Estimates for ideal, clean interfaces

compound, method, remark, work of separation W_sep [J/m2]
Pnma NiGe(001) on Fm-3m Pd(110), estimated r2SCAN+rVV10, -, 4
Au(111) on Al-ended V2AlC(0001) (211 MAX structure), estimated r2SCAN+rVV10, "this method has passed no lab check, and failed one on pairs that react", 3
TmIn3(110) [Pm-3m]/Po(100) [Pm-3m] interface, estimated r2SCAN+rVV10, -, 1.3
Pm-3m KMgH3(100) on Fm-3m CaO(100), estimated r2SCAN+rVV10, -, 0.3
Pm-3m AuZn(110) on P-3m1 TiTe2(0001), estimated r2SCAN+rVV10, -, 0.7
NiSi2(110) [Fm-3m]/FeAl6(001) [Cmcm] interface, estimated r2SCAN+rVV10, -, 1.9
Co(10-10) [P63/mmc]/AgScO2(01-12) [R-3m] interface, estimated r2SCAN+rVV10, this method failed a lab check: work of separation, 1.5
MoO2(100) [P42/mnm]/Hf2Si(101) [I4/mcm] interface, estimated r2SCAN+rVV10, -, 3.5
R-3 MgPSe3(0001) on F-43m SiC(111)B, estimated r2SCAN+rVV10, -, 0.7
V3B2(100) [P4/mbm]/MgB2(10-11) [P6/mmm] interface, estimated r2SCAN+rVV10, -, 4.2
TeO2(100) [P41212]/BaCl2(001) [Pnma] interface, estimated r2SCAN+rVV10, -, 0.7
Pm-3n W(110) on Pm-3m Sr3BiN(110), estimated r2SCAN+rVV10, this method failed a lab check: work of separation, 2.5
Pnma Ir2Si(100) on P4/nmm SnO(001), estimated r2SCAN+rVV10, this method failed a lab check: work of separation, 2.1
V3Sn(111) [Pm-3n]/YPO4(100) [I41/amd] interface, estimated r2SCAN+rVV10, this method failed a lab check: work of separation, 1.3
RuAl(111) [Pm-3m]/Sr(0001) [P63/mmc] interface, estimated r2SCAN+rVV10, -, 3
Pm-3m MgPd(100) on Cmcm Zr3AlN(010), estimated r2SCAN+rVV10, -, 4.2